Estimated by a model fitted to DFT

Fm-3m YSe(100) on Pm-3m LaZn(110) / ML-r²SCAN+rVV10 / W_sep 1.08 J/m²
I4/mmm In(001)/Fm-3m Cu(100) junction / ML-r²SCAN+rVV10 / W_sep 2.15 J/m²